Values estimated by a neural network for known or invented materials (not calculations):

ZrTi2Ag2 (Cmmm, #65)
functional: ML-DFT (r2SCAN)
predicted energy gap: 0.00 eV

Ti4MoTe4 (I4/m, #87)
functional: ML-DFT (r2SCAN)
predicted energy gap: 0.00 eV

Ba7Pt5 (C2/m, #12)
functional: ML-r2SCAN+rVV10
predicted energy gap: 0.00 eV

PtGa2SiS6 (Pmc2_1, #26)
functional: ML-r2SCAN+rVV10
predicted energy gap: 1.50 eV

NiIr2Sn3 (P-6m2, #187)
functional: ML-DFT (r2SCAN)
predicted energy gap: 0.00 eV

Rb3K2NiGa2 (P6_3/mcm, #193)
functional: ML-r2SCAN+rVV10
predicted energy gap: 0.00 eV

Ba3CrO6 (R-3, #148)
functional: ML-r2SCANh
predicted energy gap: 1.85 eV

Zr2ZnGa4Pd (P4/mmm, #123)
functional: ML-DFT (r2SCAN)
predicted energy gap: 0.00 eV

CaCu4O3 (Pmmm, #47)
functional: ML-DFT (r2SCAN)
predicted energy gap: 0.00 eV

TaNiIrGa (I-4m2, #119)
functional: ML-DFT (r2SCAN)
predicted energy gap: 0.00 eV

Sn5Ni4Si18 (I4/mmm)
functional: ML-DFT (r2SCAN)
predicted energy gap: 0.00 eV

Pd3PtPb4S15 (C2/c, #15)
functional: ML-r2SCAN+rVV10
predicted energy gap: 0.46 eV